Approximate values from a learned model for materials that may not exist (not first-principles results)

an ML model of the study of adsorption in HSE06 (starting from r2SCAN's structures) predicts that CaAu₃Sb₂(110) surface (space group #65) has an adsorption energy of NH2 by HSE06 of 0.0 eV.

an ML model of the study of adsorption in HSE06 (starting from r2SCAN's structures) predicts that La₅Cu₄AuAl₁₅(112) surface (space group #107) has an adsorption energy of CO by HSE06 of -1.2 eV.

an ML model of the study of adsorption in HSE06 (starting from r2SCAN+rVV10's structures) gives Sr₆SbS₄(010) surface (space group #63) an adsorption energy of H by HSE06 of -0.8 eV.

an ML model of the study of adsorption in HSE06+D4 (starting from r2SCAN's structures) predicts that Y₂Ti₃Hg₂C₄(0001) surface (space group #194) has an adsorption energy of O by HSE06+D4 of 0.4 eV.

an ML model of the study of adsorption in HSE06 (starting from r2SCAN's structures) gives LaSF(0001) surface (space group #166) an adsorption energy of NH3 by HSE06 of -0.6 eV.

ML-DFT (r2SCAN) gives MnFeRu₂(102) surface (space group #123) an adsorption energy of H by r2SCAN of -0.8 eV.

an ML model of the study of adsorption in HSE06 (starting from r2SCAN+rVV10's structures) gives the (001) surface of GaIrSe3 (space group C2/m) an adsorption energy of O by HSE06 of 2.5 eV.

an ML model of the study of adsorption in HSE06+D4 (starting from r2SCAN's structures) gives Cu₂GeS₃(001) surface (space group #9) an adsorption energy of CO by HSE06+D4 of -0.7 eV.